Estimated by a model fitted to DFT

monoclinic HfO2, interstitial Fe (Fe_{i}) diffusion, q = 0 / ML-predicted r²SCAN / migration barrier: 2.33 eV
cubic GaSb, Te_{Sb}-W_{Ga} / ML-predicted HSE06 (remark: shallow levels aren't counted) / transition level above valence band (+1/0): 0.37 eV
4H-SiC, Al_{Si}-Pd_{C} / surrogate HSE06 (remark: shallow levels aren't counted) / transition level above valence band (+2/+1): 0.34 eV
monoclinic ZrO2 [#14], Ag_{Zr}-N_{O} / ML-HSE06 / binding energy (positive if they attract) (Ag_Zr(-3) + N_O(-1) → Ag_Zr–N_O(-4)): -0.62 eV
zinc-blende BAs, Be_{B}-Sn_{B} / ML-predicted HSE06 / binding energy (positive if they attract) (Fermi level at mid-gap): 0.45 eV
β-Si3N4 [P63/m], Ca on Si's site next to Zn on Si's site / ML-estimated HSE06 / binding energy (positive if they attract) (Fermi level at the conduction band's bottom): -2 eV
wurtzite AlN, interstitial Pt (Pt_{i}) diffusion, q = +2 / estimated r²SCAN / migration barrier: 1.62 eV
tetragonal SrTiO3 [I4/mcm], F on O's site next to Fe on Ti's site / ML-estimated HSE06 / binding energy (positive if they attract) (F_O(+1) + Fe_Ti(+1) → F_O–Fe_Ti(+2)): -0.06 eV
rhombohedral LaAlO3 [#167], Mn_{Al}-Be_{i} / ML-estimated HSE06 (remark: shallow levels aren't counted) / transition level above valence band (+4/+3): 0.45 eV
cubic diamond (C), Cl_{C}-Li_{i} / ML-predicted HSE06 / binding energy (positive if they attract) (Cl_C(-1) + Li_i(-1) → Cl_C–Li_i(-2)): 4.51 eV
α-Al2O3 [#167], B_{Al}-Y_{Al} / ML-HSE06 / binding energy (positive if they attract) (between neutral defects): 0.43 eV
rutile SnO2, S_{O}-H_{i} / estimated HSE06 / binding energy (positive if they attract) (Fermi level at mid-gap): 0.16 eV
diamond cubic Si, Ag_{Si}-S_{Si} / ML-predicted HSE06 / binding energy (positive if they attract) (Ag_Si(0) + S_Si(+2) → Ag_Si–S_Si(+2)): 1.42 eV
MgO [Fm-3m], Na on Mg's site next to Se on O's site / ML-HSE06 / binding energy (positive if they attract) (between neutral defects): 1.59 eV
2H-MoS2 [P63/mmc], Mg on Mo's site next to Ta on Mo's site / ML-HSE06 (remark: shallow levels aren't counted) / transition level above valence band (-2/-3): 1.18 eV
cubic CaF2, Be_{Ca}-Cl_{i} / surrogate HSE06 / binding energy (positive if they attract) (Be_Ca(-2) + Cl_i(-1) → Be_Ca–Cl_i(-3)): 0.16 eV